These calculated values have been blurred a little, so none is exact.

At the approximate HSE06 level, the energy to transfer the dopant from the In0.25Ga0.75N interior to the interface for Al incorporated on Ga or In sites at the In0.25Ga0.75N/GaN(0001) heterojunction interface (2.85×10¹⁴ per cm²) is 0.0 eV.
We consider Cd incorporated on Ga or In sites at the In0.5Ga0.5P/GaAs(001) heterojunction interface (1.56×10¹⁴ per cm²), for which the approximate r2SCAN partition energy in In0.5Ga0.5P relative to GaAs is about -0.01 eV.
The approximate HSE06 functional places the E_b for (C(O)–La(Zr)) (q = 0) from C(O) (q = +1) + La(Zr) (q = -1) (positive means attraction) for C on O's site next to La on Zr's site in HfZrO4 (Pc, an ordered alloy) at about 0.85 eV.
Density functional theory with approximate HSE06 puts the E_b for neutral defects (positive means attraction) for the yttrium–silicon complex (Y(Ge)–Si(Ge)) in hexagonal GeO2 (remark: Si_Ge–Y_Ge can rearrange into a lower defect; Y_Ge can rearrange into a lower defect) at about 0.03 eV.
With the approximate r2SCAN (VASP, relaxed, k points: 4) functional, the shift in the Schottky barrier for electrons for substitutional P on Si site 3 (4 Ti and 2 Si neighbors) in layer 1 of the a-Ti0.50Si0.50/Si interface (sample 7) works out to about 0.0 eV.
Density functional theory with approximate r2SCAN with hybrid band edges puts the ΔE_c (insulator relative to the semiconductor) for a 4H-SiC channel with an a-Pr0.6Zr0.4O1.03N0.44 dielectric (remark: a learned potential made the glass; this method failed a lab check: barrier for electrons; 4f levels left out) at about -0.4 eV.
Note that the approximate HSE06 trap level E_t − E_v (0/-) for the yttrium–fluorine complex (Y(Zr)–F(O)) in monoclinic ZrO2 (P21/c, No. 14) is about 4.97 eV.
Modelling the germanium–calcium complex (Ge(Y)–Ca(Y)) in cubic Y2O3 (Ia-3, No. 206) (remark: some electrons of Ca_Y–Ge_Y(-3) may be the host's own; some electrons of Ge_Y(-2) may be the host's own) with approximate HSE06, one finds that the E_b for (Ca(Y)–Ge(Y)) (q = -3) from Ca(Y) (q = -1) + Ge(Y) (q = -2) (positive means attraction) is 0.1 eV.
The short answer is that the approximate r2SCAN E_seg per defect for the Mo Σ5(310) grain boundary with substitutional O at the loose site in a 2-fold supercell is about -1.27 eV.
Q: What is the approximate r2SCAN impurity-vacancy binding energy (positive for attraction) for In migration by the vacancy mechanism in Rh (Fm-3m, fcc, on Rh's site, paired with a vacancy of Rh)? A: 0.3 eV.
Going by approximate r2SCAN, the energy for Ge-site substitution in the Si0.5Ge0.5 interior with respect to the main interfacial site for B in place of Ge or Si at the interface of Si0.5Ge0.5 on Si(110) (1.19×10¹⁴ per cm²) (remark: the alloy is an ordered stand-in) should be about -0.05 eV.
The short answer is that the approximate HSE06 E_b for (V(Mo)–V(Mo)) (q = -3) from V(Mo) (q = -2) + V(Mo) (q = -1) (positive means attraction) for a molybdenum divacancy (V(Mo)–V(Mo)) in molybdenite (MoS2) (P63/mmc, No. 194) (remark: v_Mo–v_Mo(-3) may not be converged; v_Mo–v_Mo can rearrange into a lower defect) is about 1.77 eV.
Note on the tantalum–nitrogen complex (Ta(Hf)–N(O)) in monoclinic HfO2: E_b for neutral defects (positive means attraction) with approximate HSE06 is about 3.50 eV.
This section concerns the nitrogen–magnesium complex (N(O)–Mg(In)) in bixbyite In2O3, whose metastable trap level E_t − E_v (3+/2+) in approximate HSE06 is 0.6 eV.
In the case of the carbon–carbon complex (C(Si)–C(N)) in beta-Si3N4, the trap level E_t − E_v (3+/2+) from approximate r2SCAN is -0.59 eV.
The band offset VBM(first layer) − VBM(second layer) obtained with approximate HSE06+SOC for the GaSb/InAs1−xSbx (x = 0.3125) heterojunction on GaSb(001) (remark: a layer has next to no gap) is about 0.34 eV.
Density functional theory with approximate r2SCAN+rVV10 puts the ideal work of separation (unrelaxed) for monolayer ZrNCl on Pd(110) at about 0.4 J m⁻².
